Estimated by a model fitted to DFT

rhombohedral LaAlO3 (R-3c), nearest-neighbour configuration of the P_La substitutional defect and an empty La lattice site by ML-HSE06 -> defect-pair binding energy for P_La(+2) + v_La(-1) → P_La–v_La(+1) 1.1 eV
corundum (Al2O3), Li on the Al site next to Li in place of one Al atom by estimated HSE06 (remark: shallow levels aren't counted) -> E(+2/+1) − E_VBM 0.39 eV
alpha-quartz SiO2, Cu atom at an interstitial site next to interstitial Cu by ML-estimated HSE06 (remark: shallow levels aren't counted) -> energy of the +3/+2 transition below the conduction band bottom 6.88 eV
germanium, O on the Ge sublattice immediately neighbouring the P-on-Ge substitution by ML-estimated HSE06 -> binding energy (attraction positive) for O_Ge(-2) + P_Ge(+1) → O_Ge–P_Ge(-1) 1.41 eV
monoclinic HfO2, nearest-neighbor pair of silicon substituting for hafnium and a silver atom occupying a hafnium site by ML-estimated HSE06 (remark: shallow levels aren't counted) -> transition level below conduction band (-3/-4) 0.27 eV
wurtzite GaN (P63mc), Cr_i interstitial beside As at a N site by ML-predicted HSE06 (remark: shallow levels aren't counted) -> ε(+2/+1) above the valence band maximum 1.75 eV
diamond cubic Si (Fd-3m), complex of a Pt_Si substitution and a Si interstitial by ML-estimated HSE06 -> reaction energy gain for Pt_Si(-1) + Si_i(0) → Pt_Si–Si_i(-1) 2.42 eV
CuAu-type InGaAs2, Zn at an In site next to an In atom at an interstitial site, an ordered alloy by ML-HSE06 (remark: shallow levels aren't counted) -> transition level above valence band (+2/0) 0.59 eV